README: all listed values are machine-learned estimates of what the stated method would give and should not be cited as calculations or measurements. Some random noise has been added.

The ML-predicted HSE06 prediction for the attachment energy (one extra neutral interstitial joining a neutral cluster, positive if bound) of the defect in silicon made by adding the Zr interstitial to a complex of one vacancy and four Sb on adjoining lattice sites is about 1.45 eV.
ML-predicted HSE06 predicts the incremental interstitial binding energy for a single Cr interstitial bound to a cluster of three Sb substituted next to a vacancy in Si (remark: all defects neutral) to be 2.11 eV.
Applied to SiGe, ordered as zinc blende (the real alloy is random) containing one Cd atom in place of a host Si atom and interstitial H as nearest neighbours, ML-predicted HSE06 gives the neutral-state binding energy as about 1.7 eV.
The binding energy obtained with ML-predicted HSE06 for Ge with one Co atom in an interstitial position sitting right next to a single La atom replacing Ge (remark: all defects neutral) is about 2.28 eV.
The binding energy that ML-predicted HSE06 assigns to SiGe with interstitial B sitting right next to Li substituting for Ge (remark: all defects neutral) is 5.0 eV.
The ML-predicted HSE06 data give the pair binding energy (energy of the isolated neutral defects minus that of the neutral pair) for Si with Mn substituting for Si sitting right next to vanadium at an interstitial site as 2.5 eV.
System: one Pt atom in an interstitial position attached to a vacancy with four Be on neighbouring lattice sites in silicon; functional: ML-predicted HSE06; incremental binding energy (separate cluster and interstitial minus the combined complex, all neutral): about 3.0 eV.
When a vacancy whose nearest neighbours include four Te in Si after capturing the Zn interstitial is treated with ML-predicted HSE06, the sequential binding energy (energy with which the preformed neutral cluster holds one further neutral interstitial) is about 0.2 eV.
The ML-predicted HSE06 prediction for the pair binding energy (neutral charge states, negative if unbound) of interstitial Ru next to Mg at a site normally held by Si in SiGe is 1.75 eV.
The overall binding energy for a vacant site bordered by one Al and one Si in substitutional positions in Ge (Fd-3m) (remark: all defects neutral), according to ML-predicted HSE06, is 0.79 eV.
